Estimates, from a fitted model

Each compound, then its ML-estimated modulus of rigidity [GPa]
Al₃Cd₆P₇: 32.2
TiSiO₄: 89
Rb₂SmPdAu₄: 14.6
Co₄C: 72
Ba₂I: 9.9
Zn₀.₉₀₁₈Cd₀.₁₀₀₂Te₀.₉₇Sb₀.₀₂₈: 22.0
BPH₉O₂ [P2₁/c]: 5.7
CrCoAl: 96
Er₃I: 23.3
Sr₂DyAsO₆: 76
CaSc2: 19.7
H₂Ni: 60
Cd₂Si: 33.3
MnPN₃ [C2/c]: 81
CaZn(CO3)2: 43.8
HfN₀.₃₆₄₇C₀.₅₇₀₄: 192